Estimates for ideal, clean interfaces

trigonal SiO2(01-11) deposited on C54 RuAl2(111) / ML-predicted r2SCAN+rVV10 / ideal work of separation 2.36 J m-2